Learned estimates of DFT results for possibly hypothetical materials:

[ML-r²SCAN+rVV10] PdCoO2(01-12)/NaCl(100) (remark: this method failed a lab check): work of separation = 0.51 J/m^2
[ML-r²SCAN+rVV10] Mn5Ge3(10-10)/B4C(010) (remark: this method failed a lab check): work of separation = 3.28 J/m^2
[ML-r²SCAN+rVV10] NbTe2(20-1)/Ba2OTe(001), fit 2 (remark: this method failed a lab check): work of separation = 0.36 J/m^2
[ML-r²SCAN+rVV10] GdVO4(100)/4H SiC(11-20) (remark: this method failed a lab check): work of separation = 1.83 J/m^2
[ML-r²SCAN+rVV10] Cr(110)/orthorhombic CaSnO3(010) (remark: this method failed a lab check): work of separation = 3.25 J/m^2
[ML-r²SCAN+rVV10] Ca2Si(011)/NiO(100) (remark: this method failed a lab check): work of separation = 1.49 J/m^2
[ML-r²SCAN+rVV10] FeNi3(111)/hexagonal BN(0001) (remark: this method failed a lab check): work of separation = 0.53 J/m^2
[ML-r²SCAN+rVV10] SrO(100)/V2B3(111) (remark: this method failed a lab check): work of separation = 1.21 J/m^2
[ML-r²SCAN+rVV10] SrNb2O6(010)/RbCaF3(100), fit 2 (remark: this method failed a lab check): work of separation = 1.10 J/m^2
[ML-r²SCAN+rVV10] InGaP2(100) [zincblende (110)]/cubic CdS(110) (remark: this method failed a lab check): work of separation = 1.50 J/m^2
[ML-r²SCAN+rVV10] CaS(100)/Ge(110), fit 2 (remark: this method failed a lab check): work of separation = 0.41 J/m^2
[ML-r²SCAN+rVV10] trigonal SiO2(01-11)/Ba2MgWO6(100) (remark: this method failed a lab check): work of separation = 2.02 J/m^2
[ML-r²SCAN+rVV10] Au(111)/CsPbCl3(110) (remark: this method failed a lab check): work of separation = 0.48 J/m^2
[ML-r²SCAN+rVV10] Immm CsO(011) on Fm-3m PbSe(100) (remark: this method failed a lab check): work of separation = 0.26 J/m^2
[ML-r²SCAN+rVV10] In2Se3(10-10)/rhombohedral BaTiO3(11-20) (remark: this method failed a lab check): work of separation = 0.72 J/m^2
[ML-r²SCAN+rVV10] ScPd3(110)/Bi2O2Se(103) (remark: this method failed a lab check): work of separation = 2.01 J/m^2
[ML-r²SCAN+rVV10] Na(111)/V3Si(100) (remark: this method failed a lab check): work of separation = 1.27 J/m^2
[ML-r²SCAN+rVV10] YFeO3(110)/KTbS2(0001) (remark: this method failed a lab check): work of separation = 0.64 J/m^2
[ML-r²SCAN+rVV10] Cr2AlC(0001)/Ca3Ti2O7(100) (remark: this method failed a lab check): work of separation = 1.57 J/m^2
[ML-r²SCAN+rVV10] P4mm BaTiO3(110) on F-43m ScAs(110) (remark: this method failed a lab check): work of separation = 1.50 J/m^2
[ML-r²SCAN+rVV10] rhombohedral BaTiO3(11-20)/Sb2Se3(100) (remark: this method failed a lab check): work of separation = 0.44 J/m^2
[ML-r²SCAN+rVV10] Fm-3m NiSi2(111) on Pm-3m LaPb3(111) (remark: this method failed a lab check): work of separation = 1.53 J/m^2
[ML-r²SCAN+rVV10] Ba2ZrO4(001)/TiC(100) (remark: this method failed a lab check): work of separation = 0.96 J/m^2
[ML-r²SCAN+rVV10] Mo2C(010)/ScPt3(111) (remark: this method failed a lab check): work of separation = 4.21 J/m^2